Within ML-r2SCAN and r2SCAN+rVV10, Gd6O20Rb9Sc3Sn in No. 8 is found to have a static dielectric constant κ of 14.6. Within ML-hybrid DFT (HSE06), Hf2O8PtZr in No. 8 is found to have a static dielectric constant κ of 18.1.